Calculated results with some random noise added

[approximate HSE06] m-HfO2, pair made of C substituting for O and W substituting for Hf (remark: C_O–W_Hf can rearrange into a lower defect): binding energy (positive if they attract) (C_O(-1) + W_Hf(+1) → C_O–W_Hf(0)) = 3.24 eV
[approximate HSE06] C-type Y2O3, pair made of Ca substituting for Y and Hf substituting for Y: binding energy (positive if they attract) (Fermi level at the conduction band's bottom) = -0.19 eV
[approximate HSE06] α-Al2O3 (R-3c), Mg on Al's site next to interstitial Cu (remark: Mg_Al–Cu_i can rearrange into a lower defect): binding energy (positive if they attract) (between neutral defects) = 7.43 eV
[approximate HSE06] wurtzite ZnO (P63mc), Cl on O's site next to a vacancy of Zn: binding energy (positive if they attract) (Cl_O(+1) + v_Zn(-1) → Cl_O–v_Zn(0)) = 1.95 eV
[approximate HSE06] monoclinic ordered Hf0.5Zr0.5O2 (Pc), pair made of a Hf-site vacancy and the H interstitial, ordered alloy (remark: the host may rearrange around v_Hf–H_i(+2); a lower state of v_Hf–H_i(+2) may be missing; v_Hf(0) can rearrange into a lower defect; the host may rearrange around v_Hf(0); v_Hf can rearrange into a lower defect): binding energy (positive if they attract) (v_Hf(0) + H_i(+1) + h⁺ → v_Hf–H_i(+2)) = 1.31 eV
[approximate HSE06] zinc-blende SiC, pair made of B substituting for C and B substituting for C: binding energy (positive if they attract) (Fermi level at the conduction band's bottom) = -0.47 eV
[approximate HSE06] GaN, pair made of P substituting for N and a Ga-site vacancy (remark: P_N–v_Ga(0) can rearrange into a lower defect; P_N–v_Ga can rearrange into a lower defect): binding energy (positive if they attract) (between neutral defects) = 2.13 eV
[approximate HSE06] diamond cubic Si (Fd-3m), S on Si's site next to S on Si's site: binding energy (positive if they attract) (between neutral defects) = 2.84 eV
[approximate HSE06] bixbyite In2O3, pair made of C substituting for O and F substituting for O (remark: C_O–F_O(+7) may not be converged; C_O(+6) may not be converged): binding energy (positive if they attract) (C_O(+6) + F_O(+1) → C_O–F_O(+7)) = -2.39 eV
[approximate HSE06] α-quartz SiO2, pair made of F substituting for O and Ge substituting for Si (remark: the host may rearrange around F_O(0)): binding energy (positive if they attract) (F_O(0) + Ge_Si(0) → F_O–Ge_Si(0)) = 1.41 eV
[approximate HSE06] GaP, pair made of Cd substituting for Ga and a P-site vacancy (remark: v_P can rearrange into a lower defect): binding energy (positive if they attract) (Cd_Ga(-1) + v_P(-1) → Cd_Ga–v_P(-2)) = 0.36 eV
[approximate HSE06] rutile GeO2, pair made of Al substituting for Ge and As substituting for Ge: binding energy (positive if they attract) (between neutral defects) = 3.66 eV
[approximate HSE06] CaF2 (Fm-3m), La on Ca's site next to Na on Ca's site: binding energy (positive if they attract) (La_Ca(+1) + Na_Ca(0) → La_Ca–Na_Ca(+1)) = 0.46 eV
[approximate HSE06] hexagonal La2O3 (P-3m1), Y on La's site next to Zr on La's site (remark: a level of Zr_La(0) may be missing): binding energy (positive if they attract) (between neutral defects) = -0.11 eV
[approximate HSE06] AlN, pair made of Zr substituting for Al and an Al-site vacancy (remark: v_Al can rearrange into a lower defect): binding energy (positive if they attract) (Zr_Al(+1) + v_Al(-2) → Zr_Al–v_Al(-1)) = 2.06 eV
[approximate HSE06] GaAs, pair made of Ga on the As site and the Li interstitial: binding energy (positive if they attract) (between neutral defects) = 1.31 eV
[approximate HSE06] β-Ga2O3 (C2/m), Fe on Ga's site next to Si on Ga's site: binding energy (positive if they attract) (Fermi level at mid-gap) = -0.03 eV